Predictions of a model fitted to DFT (not calculations).

Formula	Space group	System	Method	Ionization energy [eV]
WGa$_{2}$ULa$_{2}$O$_{12}$	P2$_{1}$/c, no. 14	(010) surface plane, from the bulk band edges	ML-DFT (r2SCAN)	6.9
SnGe$_{3}$Se$_{4}$	Pmn2$_{1}$, no. 31	(010) surface plane, from the bulk band edges	ML-hybrid DFT (HSE06)	4.7
CsAuI4O12	P-1	(001) surface, from the bulk band edges	ML-hybrid DFT (HSE06)	7.5
Co(BF4)F	C2/c	(001) surface, from the bulk band edges	ML-hybrid DFT (HSE06)	8.7